Surrogate-model predictions

At the ML-r2SCAN+rVV10 level, Fm-3m NbN(100) on Pm-3m ThRh3(100) shows a work of interfacial separation of 3.72 J m⁻².
According to ML-r2SCAN+rVV10, P6/mmm BaAg5(0001) on Pm-3m MgPd(100) has a work of interfacial separation of 2.43 J m⁻².
At the ML-r2SCAN+rVV10 level, NaBiO3(0001) [R-3] covered by Mg2Sn(111) [Fm-3m] shows a work of interfacial separation of 2.16 J m⁻².
According to ML-r2SCAN+rVV10, CaTiO3(100) [Pnma] covered by KHgF3(100) [Pm-3m] has a work of interfacial separation of 1.59 J m⁻².
According to ML-r2SCAN+rVV10, Fm-3m Ir(111) on R-3m GeSb2Te4(0001) (remark: this method failed a lab check: work of separation) has a work of interfacial separation of 1.75 J m⁻².
At the ML-r2SCAN+rVV10 level, the Nb2C(01−12) (anti-CdI2 type)–Zn(0001) interface (remark: this method has passed no lab check, and failed one on pairs that react) shows a work of separation (WoS) of 2.85 J m⁻².
According to ML-r2SCAN+rVV10, WN(0001) [P-6m2] covered by Al(111) [Fm-3m] has a work of interfacial separation of 5.31 J m⁻².
According to ML-r2SCAN+rVV10, PbZrO3(100) [Pbam] covered by CuAlTe2(110) [I-42d] has a work of interfacial separation of 0.88 J m⁻².
At the ML-r2SCAN+rVV10 level, RuO2(101) [P42/mnm] covered by FeSn(0001) [P6/mmm] shows a work of interfacial separation of 3.35 J m⁻².
At the ML-r2SCAN+rVV10 level, the MoO2(100) (tugarinovite type)–CuPd(110) interface (remark: this method has passed no lab check, and failed one on pairs that react) shows a work of separation (WoS) of 1.63 J m⁻².
At the ML-r2SCAN+rVV10 level, RbAlF4(100) [P4/mbm] covered by Cu3Al(001) [Pmmn] (remark: this method failed a lab check: work of separation) shows a work of interfacial separation of 0.45 J m⁻².
At the ML-r2SCAN+rVV10 level, ZrO2(111) [Fm-3m] covered by YbHg(110) [Pm-3m] (remark: this method failed a lab check: work of separation) shows a work of interfacial separation of 1.33 J m⁻².